Estimated by a model fitted to DFT

Cu occupying one Hf site adjacent to N on the O sublattice in monoclinic HfO2 was studied in ML-HSE06 (remark: shallow levels aren't counted), where its thermodynamic charge transition level (+4/+3) from the valence band equals 0.91 eV.